crystal & symmetry & system & functional & remark & result \\
\hline
TmAl3 intermetallic & Pnma & - & ML-r2SCAN & - & interband ε2 at 0.5 eV 62 \\
P63/mmc Hf3Al3C5(0001) on Fd-3m Ge(100) & - & - & ML-r2SCAN+rVV10 & - & shortest film–substrate distance 2.48 Å \\
Sr2Ca2La2Ni7P4Pd7 & R-3m & - & ML-r2SCAN & - & reflectance at 550 nm 48.7 % \\
In2(CN2)3 & R-3c & - & ML-r2SCAN+rVV10 & - & energy offset of the second conduction band from the first 0.76 eV \\
Be4Te2SeO & I-42m & - & ML-r2SCAN+rVV10 and r2SCAN & - & hole-polaron mass m_pol 0.51 m_e \\
Cs3LiP2O7 & C2221 & - & ML-r2SCAN & - & energy separation between the two highest valence bands 0.001 eV \\
CuAl3 & R-3m & - & ML-r2SCAN & - & Poisson's ratio 0.301 \\
BiInCr2S6 (bismuth indium chromium sulfide) & P21/m & - & ML-r2SCAN & - & energy of the next same-spin conduction band above the lowest conduction band 0.02 eV \\
Sc2BeS4 (scandium beryllium sulfide) & C2/m & - & ML-r2SCAN+rVV10 shifted to the HSE06 gap & - & α_direct at λ = 589 nm 0.0 per μm \\
Pb3Mg3(SeO6)(IO4)2 & P321 & - & ML-r2SCAN & - & maximum thin-film energy harvesting figure of merit 3.94 GPa \\
Ti10CSn6 & P-31m & - & ML-r2SCAN & - & ρ·λ 26.9 ×10⁻¹⁶ Ω m² \\
MnFeYN3 (manganese iron yttrium nitride) & P3m1 & - & ML-r2SCAN & - & maximum local moment m_max 3.15 Bohr magnetons \\
Si19H12CoBi4O4 & Cc & - & ML-r2SCAN+rVV10 & - & Poisson's ratio 0.256 \\
ReIrBe2 intermetallic & Fm-3m & - & ML-r2SCAN & - & reflectance at 633 nm 66.9 % \\
BaCa(CO3)2 & Cc & - & ML-r2SCAN + spin-orbit coupling & - & r2SCAN band gap with spin-orbit coupling 5.35 eV \\
Cmc21 SrBi2Ta2O9(100) on P63mc BeO(10-10) & - & - & ML-r2SCAN+rVV10 with HSE06 band edges & - & conduction band offset Ec(SrBi2Ta2O9) − Ec(BeO) -5.31 eV \\
Gd12V11Te36 (gadolinium vanadium telluride) & P-1 & - & ML-r2SCAN & - & maximum local moment m_max 6.9 Bohr magnetons \\
FrK2N3Bi2 & R-3m & - & ML-r2SCAN+rVV10 & - & predicted smallest direct band-gap energy Eg,dir 0.72 eV \\
Sr6Ag2O (strontium silver oxide) & P21/c & - & ML-r2SCAN & - & interband ε2 at 5 eV 2.20 \\
NaLiHfBr6 (sodium lithium hafnium bromide) & P-31c & - & ML-HSE06 & - & predicted lowest direct bandgap including spin-orbit interaction 4.28 eV \\
Zr3Pd4Bi4 intermetallic & I-42m & - & ML-r2SCAN & - & electron effective mass in the ab plane 0.34 m_e \\
KLiLuTaO5 & P4/nmm & - & ML-r2SCAN shifted to the HSE06 gap & - & zero-frequency electronic refractive index 1.84 \\
Sn5SeO4 & Cmc21 & - & ML-r2SCAN & - & crystal binding energy relative to isolated atoms 4.14 eV/atom \\
Sr3SnI8 (strontium tin iodide) & R-3m & - & ML-r2SCAN+rVV10 & - & cohesive energy including spin-orbit coupling 3.09 eV/atom \\
Ti6Os6Ru2Pt3 intermetallic & R3m & - & ML-r2SCAN & - & volume per atom 14.5 Å^3/atom \\
iridium sesquiselenide (Ir2Se3) & Pmmn & - & ML-r2SCAN+rVV10 & - & electron DOS effective mass 1.49 m_e \\
Eu2Pt3Si5 & Ibam & - & ML-r2SCAN & - & ε″(633 nm) 14.5 \\
Na3TaTe4 & P-43m & neutral Na vacancy & ML-r2SCAN & - & change in total supercell magnetisation on introducing a vacancy 0.456 Bohr magnetons \\
CaYMn4In2 intermetallic & Pmm2 & - & ML-r2SCAN & - & ρ·λ 28.7 ×10⁻¹⁶ Ω m² \\
GdGe2Pt2Rh & Pnma & - & ML-r2SCAN & - & saturation magnetic polarisation Js 0.010 T \\
CuPd (110) on Al-terminated Ti2AlC (0001) & - & - & ML-r2SCAN+rVV10 & - & metal–substrate distance 1.95 Å \\
Ir(111) on Nb2O5(110) (B-type pentoxide structure) & - & - & ML-r2SCAN+rVV10 & this method failed a lab check & work of adhesion (lesser of the work of separation and twice the metal surface energy) 1.22 J/m² \\